Estimated by a model fitted to DFT

1. m-HfO2, one Te atom in place of a host O atom next to an empty O lattice site: estimated HSE06 charge-conserving binding energy for Te_O(-2) + v_O(-1) → Te_O–v_O(-3) 1.29 eV
2. 4H-SiC, complex of the Ga_C substitutional defect and substitutional Sc on the Si site at nearest-neighbour separation: estimated HSE06 binding energy for Ga_C(+1) + Sc_Si(-1) → Ga_C–Sc_Si(0) 1.14 eV